Properties predicted by machine learning for real and hypothetical materials (not simulated directly).

Q: What does ML-HSE06 give for Ba<sub>2</sub>GaLiTe<sub>4</sub>(10-4) surface (space group P2<sub>1</sub>/m) (from the bulk band edges)?
A: The ionization energy is 4.45 eV.

Q: What does ML-HSE06 give for the (001) surface of Ag2Co3(Nb2O7)2 (space group P-1) (from the bulk band edges)?
A: The ionization energy is 6.21 eV.

Task: estimate the ML-HSE06 result for the (100) surface of AsSbO4 (space group I41md) (from the bulk band edges).
Answer: ionization energy 6.44 eV

Q: What does ML-r2SCAN+U give for F<sub>6</sub>Na<sub>2</sub>NiSr(011) surface (space group P2<sub>1</sub>/c) (from the bulk band edges)?
A: The ionization energy is 6.33 eV.

Q: What does ML-r2SCAN give for the (010) surface of Al4Se3S3 (space group Cmc21) (from the bulk band edges)?
A: The ionization energy is 6.63 eV.

Task: estimate the ML-HSE06 result for C<sub>4</sub>HF<sub>3</sub>N<sub>2</sub>O(110) surface (space group P2<sub>1</sub>/c) (from the bulk band edges).
Answer: ionization energy 7.69 eV

Q: What does ML-HSE06 give for the (121) surface of Eu2TiO5 (space group Pnma) (from the bulk band edges)?
A: The ionization energy is 7.04 eV.

Task: estimate the ML-r2SCAN+rVV10 result for BaSe<sub>4</sub>SiSn(20-1) surface (space group P2<sub>1</sub>/m) (from the bulk band edges).
Answer: ionization energy 4.98 eV

Task: estimate the ML-r2SCAN+rVV10 result for As<sub>4</sub>Ba<sub>3</sub>(130) surface (space group Fdd2) (from the bulk band edges).
Answer: ionization energy 3.39 eV

Task: estimate the ML-r2SCAN result for the (101) surface of InScP2 (space group I-42d) (from the bulk band edges).
Answer: ionization energy 5.13 eV

Task: estimate the ML-r2SCAN+rVV10 result for As<sub>2</sub>GaGeNa(21-34) surface (space group R3m) (from the bulk band edges).
Answer: ionization energy 3.85 eV

Q: What does ML-r2SCAN give for Ca<sub>5</sub>HgO<sub>6</sub>(111) surface (space group C2/m) (from the bulk band edges)?
A: The ionization energy is 4.26 eV.

Task: estimate the ML-r2SCAN+rVV10 result for Ba<sub>2</sub>H<sub>6</sub>Ru(100) surface (space group Fm-3m) (from the bulk band edges).
Answer: ionization energy 3.69 eV

Task: estimate the ML-HSE06 result for Cs<sub>2</sub>MgTe<sub>4</sub>Ti(001) surface (space group Fddd) (from the bulk band edges).
Answer: ionization energy 4.81 eV

Task: estimate the ML-HSE06 result for AsFHgMgO<sub>4</sub>(110) surface (space group C2/c) (from the bulk band edges).
Answer: ionization energy 8.79 eV

Task: estimate the ML-r2SCAN result for FOSc(010) surface (space group Pmn2<sub>1</sub>) (from the bulk band edges).
Answer: ionization energy 7.98 eV

Task: estimate the ML-r2SCAN+rVV10 result for CdHg<sub>4</sub>Mg<sub>5</sub>Se<sub>4</sub>Te<sub>6</sub>(010) surface (space group Amm2) (from the bulk band edges).
Answer: ionization energy 5.51 eV

Q: What does ML-HSE06 give for BiNSr<sub>3</sub>(20-21) surface (space group P6<sub>3</sub>/mmc) (from the bulk band edges)?
A: The ionization energy is 2.95 eV.

Task: estimate the ML-r2SCAN+rVV10 result for Ca<sub>2</sub>Cd<sub>5</sub>Mg<sub>3</sub>Te<sub>10</sub>(301) surface (space group P2<sub>1</sub>) (from the bulk band edges).
Answer: ionization energy 5.74 eV

Q: What does ML-r2SCAN give for Ca<sub>2</sub>O<sub>4</sub>Pd(100) surface (space group Pbam) (from the bulk band edges)?
A: The ionization energy is 5.15 eV.

Task: estimate the ML-r2SCAN+U result for Cl<sub>4</sub>Gd<sub>3</sub>O<sub>4</sub>U(001) surface (space group Pmm2) (from the bulk band edges).
Answer: ionization energy 4.17 eV

Task: estimate the ML-r2SCAN result for C<sub>4</sub>H<sub>11</sub>NO<sub>2</sub>(102) surface (space group P2<sub>1</sub>/c) (from the bulk band edges).
Answer: ionization energy 5.93 eV

Task: estimate the ML-HSE06 result for F<sub>3</sub>FeLi(021) surface (space group Cmcm) (from the bulk band edges).
Answer: ionization energy 5.70 eV

Task: estimate the ML-HSE06 result for the (13-1) surface of KAs(PO4)2 (space group C2/m) (from the bulk band edges).
Answer: ionization energy 9.33 eV